Machine-learning estimates, not calculations

Mo5Ge3(110) on top of rhombohedral GeTe(11-20) by surrogate r²SCAN+rVV10 (remark: this method failed a lab check: work of separation) => interface separation energy 2.29 J/m²
Cmcm ZrSi(001) on R-3 BiI3(0001) by surrogate r²SCAN+rVV10 (remark: this method failed a lab check: work of separation) => interface separation energy 0.81 J/m²